Estimates, from a fitted model

# ML-estimated E_g [eV]; ML-estimated Debye temperature [K]; ML-estimated total thermal conductivity [W/(m K)]; ML-estimated enthalpy of formation [eV/at.]; ML-estimated mean atomic volume [Å³ per atom]
Cs2Ba3Sn2Se4S4, 2.54, 161, 0.59, -1.5, 33
BN$_{0.99}$O$_{0.01}$, 6.14, 1776, 390, -1.4, 6.5
Sr$_{0.92}$Ca$_{0.08}$O, 5.66, 432, 4.79, -3.1, 16.8
MgSnAs2, 1.11, 265, 5.6, -0.37, 27
Bi1.66Sb0.34Se3, 0.59, 169, 0.62, -0.28, 28
NaY$_{3}$GeO$_{7}$, 5.42, 480, 2.19, -3.2, 13.1
H$_{5}$TaO$_{5}$, 4.90, 351, 1.53, -1.6, 8.9
As$_{1.9}$S$_{0.1}$Te$_{3}$Ag$_{0.05}$, 0.68, 177, 0.84, -0.05, 29
cesium magnesium bromide (CsMgBr₃), 6.54, 137, 0.57, -2.0, 33
Sr0.7Mg0.3CaSn, 0.59, 254, 1.10, -0.68, 32
Fe$_{2}$Te$_{2}$Cl$_{7}$, 2.22, 172, 1.05, -0.8, 26
CsLiSe, 3.23, 189, 1.00, -1.4, 29
Sr$_{3}$Ho$_{2}$(PS$_{4}$)$_{4}$ [Pbcn], 3.17, 262, 1.01, -1.3, 24
NaAgZrS3, 1.91, 243, 0.86, -1.3, 21
CuIn$_{0.75}$Al$_{0.25}$S$_{2}$, 1.76, 289, 2.56, -0.71, 20
Y$_{0.2}$Bi$_{1.8}$O$_{3}$, 3.03, 252, 1.07, -1.5, 16.2
CsYbTe2, 1.72, 138, 1.01, -1.5, 38
Li$_{2}$Zn$_{0.9}$Sc$_{0.1}$Ge [F$\bar{4}$3m], 1.02, 392, 2.10, -0.41, 14.8
Rb$_{1.54}$Cu$_{0.6}$Ti$_{7.4}$O$_{16}$, 2.43, 516, 2.16, -3.1, 12.5
LiCrNaO$_{4}$ [F$\bar{4}$3m], 2.44, 405, 2.66, -2.0, 13.1
Bi$_{2}$TeBr$_{2}$O$_{11}$, 3.36, 243, 1.07, -0.62, 15.3
Si$_{0.96}$Ge$_{0.04}$O$_{2}$, 8.28, 571, 4.91, -3.1, 12.9
As$_{0.1}$P$_{0.9}$, 0.39, 303, 9.0, -0.04, 19.9
Cd$_{9}$Fe$_{2}$S$_{6}$Cl$_{10}$, 2.55, 199, 1.14, -1.1, 23